Estimated by a model fitted to DFT

Task: estimate the ML-predicted HSE06 result for the S_Si-Fe_i pair in diamond cubic Si (Fd-3m) (remark: shallow levels aren't counted).
Answer: energy of the +2/+1 transition above the valence band top 0.32 eV

Q: What does ML-HSE06 give for a Cu interstitial beside a Sc_Hf substitution in HfZrO4 (Pc) (an ordered alloy) (remark: shallow levels aren't counted)?
A: The thermodynamic 0/-2 level above the valence band is 4.97 eV.

Q: What does estimated HSE06 give for Se on O's site next to Sn on Si's site in α-quartz SiO2 (remark: shallow levels aren't counted)?
A: The (+3/+1) level measured from the valence band maximum is 0.91 eV.

Task: estimate the ML-predicted HSE06 result for Sn replacing an Al atom beside K on the Al site in α-Al2O3 (remark: shallow levels aren't counted).
Answer: thermodynamic charge transition level (0/-1) from the valence band 1.56 eV

Task: estimate the ML-predicted HSE06 result for the Mo_B-Co_i complex in bulk hexagonal BN (remark: shallow levels aren't counted).
Answer: energy of the +3/+2 transition above the valence band top 0.55 eV

Task: estimate the surrogate HSE06 result for Mg occupying one Hf site immediately neighbouring one Cu atom in an interstitial position in HfO2 (Pca21) (remark: shallow levels aren't counted).
Answer: thermodynamic charge transition level (+2/+1) from the valence band 0.47 eV

Q: What does ML-estimated HSE06 give for the O_i defect as a nearest neighbour of the La-on-Zr substitution in monoclinic ZrO2 (remark: shallow levels aren't counted)?
A: The position of the -1/-3 level above the VBM is 2.65 eV.

Q: What does surrogate HSE06 give for a complex of a P_Y substitution and an Y vacancy in bixbyite Y2O3 (remark: shallow levels aren't counted)?
A: The +2/-1 level, VBM-referenced is 1.49 eV.